Estimates, from a fitted model

For each compound: ML-estimated electrical resistivity [μΩ cm]; ML-estimated Young's modulus [GPa]; ML-estimated thermal conductivity κ [W/(m K)]
Sc3TlY is 90 85 5.9
As2BaCo0.7FeNi0.3 (I4/mmm, no. 139) is 120 103 4.19
Eu2Ga3Co is 120 81 4.84
ZrPtSe is 290 143 2.57
CeAgNi is 67 63 11.5
Zr2Al0.22Bi0.78C is 68 187 14.4
ErNi2Si2C is 50 200 19.2
SmP2Ir2 is 78 190 12.8